Pb (111)/rock salt-type KCl (001) interface; ML-r²SCAN+rVV10 (remark: this method failed a lab check); W$_{sep}$: 0.23 J m-2
Sm5C3N in P63/mmc, neutral C vacancy, C-rich; ML-r²SCAN; formation energy E$_{f}$: 0.52 eV
Mg$_{7}$TaAl$_{2}$Sn$_{4}$Pd$_{9}$ in P3m1; ML-r²SCAN; plasma energy ħω_p: 3.95 eV
a-Al$_{14.7}$Ti$_{8.8}$Zr$_{7}$Bi$_{6.3}$O$_{63.2}$; ML-r²SCAN+rVV10 (remark: a learned potential made the glass); tensile modulus: 115 GPa
largely disordered InTc electrode on HfO$_{2}$; ML-r²SCAN (remark: a learned potential made the glass); work of adhesion W$_{ad}$ for rigid separation: 0.93 J m-2
Sc$_{9}$InGa$_{6}$Ge$_{10}$Mo in P$\bar{3}$; ML-r²SCAN; electron-phonon resistivity at 300 K: 77 μΩ cm
Cu$_{2}$CoBa$_{2}$ in F$\bar{4}$3m, (100) slab; ML-RPBE; adsorption energy of atomic carbon at the GGA-RPBE level: 2.79 eV
In$_{5}$Rh$_{2}$Ir in I4/mmm; ML-r²SCAN; plasma energy ħω_p: 4.86 eV